Calculated results with some random noise added

## monoclinic HfO2, C replacing an O atom paired with substitutional Si on the Hf sublattice
approximate HSE06 results
remark: C_O–Si_Hf(+6) has rearranged away from the named sites; C_O–Si_Hf(+6) may not be converged; the host may rearrange around C_O(+6); C_O(+6) may not be converged
binding energy (positive if they attract) (C_O(+6) + Si_Hf(0) → C_O–Si_Hf(+6)): 2.55 eV

## wurtzite GaN, substitutional Ge on the Ga sublattice paired with Zn on the Ga site
approximate HSE06 results
binding energy (positive if they attract) (between neutral defects): 2.82 eV